compound, space group, system, functional, remark, result
BiHgO3, R3, -, ML-DFT (r2SCAN), -, ion-clamped dielectric constant (r²SCAN) 7.24
Li2Ca16YSc3, P-6m2, -, ML-DFT (r2SCAN), -, estimated bandgap energy 0.00 eV
AgInS2 (110) (I-42d)/NdTe (100) (Fm-3m) interface, -, -, ML-r²SCAN+rVV10, this method failed a lab check, interface separation energy 1.20 J/m2
LaAg2Ga3, P6/mmm, -, ML-DFT (r2SCAN), -, estimated bandgap energy 0.00 eV
"amorphous silicon boron hafnium oxynitride (B/(Si+B+Hf) = 0.08, Hf/(Si+B+Hf) = 0.05, N/(N+O) = 0.68)", -, -, ML-r²SCAN+rVV10, a learned potential made the glass, Young's modulus of elasticity 191 GPa
Sc2SiTe3O11, P1, -, ML-hybrid DFT (HSE06), -, estimated bandgap energy 4.58 eV
(0001) Pd3AlAu2 surface, P6/mmm, -, ML-DFT (r2SCAN), -, work function Φ 4.93 eV
E-type europium disilicate, Pnma, -, ML-DFT (r2SCAN), -, ε_∞ 3.51
As3Te2H10, P-1, -, ML-r²SCAN+rVV10, -, hole effective mass 1.24 m₀
Ca25NiP24, Immm, "neutral phosphorus vacancy, P-rich", ML-DFT (r2SCAN), -, energy of formation 1.30 eV
Sr4HfIn6B2O18, R-3, -, ML-DFT (r2SCAN), -, static dielectric constant 12.9
Sc2Te4O11, P2/m, at 300 K, ML-DFT (r2SCAN), -, κ_L (isotopically pure) 2.35 W/(m·K)
In0.875Ga0.125As/In0.625Al0.375P on GaAs(001), -, -, ML-HSE06 + spin-orbit coupling, this method failed a lab check, valence band lineup (first layer measured from the second layer) 0.90 eV
CuGaAl2O5, Pmn21, -, ML-r²SCANh, -, ε_∞ 3.59
(100) chromium niobate surface, I-4m2, -, ML-DFT (r2SCAN), -, E_vac − E_VBM 5.54 eV
PdHfTi2S6, Cm, -, ML-DFT (r2SCAN), -, "isotopically pure average lattice thermal conductivity at room temperature (r2SCAN, BTE) 3.01 W/(m·K)"
AlAs1−xSbx (x = 0.375)/AlAs1−xSbx (x = 0.6875) heterojunction on GaSb(001), -, -, ML-HSE06 + spin-orbit coupling, this method failed a lab check, valence band lineup (first layer measured from the second layer) -0.07 eV
TmCu3I3Cl3, P-31m, -, ML-hybrid DFT (HSE06), 4f levels left out, estimated bandgap energy 3.10 eV
Hg6SnBi4Br6, Pm-3m, -, ML-hybrid DFT (HSE06), -, estimated bandgap energy 0.62 eV
Y6Ir5Cu, Immm, -, ML-DFT (r2SCAN), -, unscreened plasma frequency 4.06 eV
CaF2 (111) (Fm-3m)/Cu2HgSiTe4 (001) (I-42m) heterostructure, -, -, ML-r²SCAN+rVV10 with HSE06 band edges, -, valence band lineup (film measured from the substrate) -5.36 eV
amorphous Ti78C22 oxide, -, -, ML-r²SCAN+rVV10, a learned potential made the glass, material density 3.65 g/cc
Fe7Ni5, Cmmm, -, ML-DFT (r2SCAN), -, unscreened plasma frequency 6.12 eV
(010) SrPdSn surface, P21/c, -, ML-DFT (r2SCAN), -, work function Φ 3.36 eV
Sb2Te3 monolayer on an As (0001) electrode, -, -, ML-r²SCAN+rVV10, -, unrelaxed separation energy per unit area 0.29 J/m2
(010) BaIn2SnN4 surface, Pmn21, -, an ML model of the study of adsorption in HSE06 (starting from r²SCAN's structures), -, HSE06 adsorption energy of CO -1.04 eV
Mg(OH)2(H2O) homobilayer, -, -, ML-r²SCAN+rVV10, this method failed a lab check, separation work 0.611 J/m2
Ta4PtZn2, Cmmm, "neutral zinc vacancy, Zn-rich", ML-DFT (r2SCAN), -, energy of formation 2.39 eV
Ba4Pa3PtO12, P4mm, -, ML-r²SCAN+U, -, estimated bandgap energy 0.40 eV
SnNiO3, P-1, "neutral nickel vacancy, Ni-rich", ML-r²SCAN+U, -, energy of formation 4.76 eV
LaAlO3/KTaxNb1−xO3 (x = 0.5) heterojunction on KTa0.25Nb0.75O3(001), -, -, an ML model of a dielectric-dependent hybrid + spin-orbit coupling, this method failed a lab check, valence band lineup (first layer measured from the second layer) 0.08 eV
FeAs4, C2221, molybdenum-on-arsenic substitution, ML-hybrid DFT (HSE06), further charges may be stable, E(0/−1) - E_VBM 1.05 eV